According to ML-r2SCAN, Sr23RaHf4O32 (Cmmm) has a magnetic moment of 0.000 μB/atom.

At the ML-r2SCAN level, CuO<sub>5</sub>Sn<sub>2</sub> (P2<sub>1</sub>/c, No. 14) shows a magnetic moment of 0.000 μB/atom.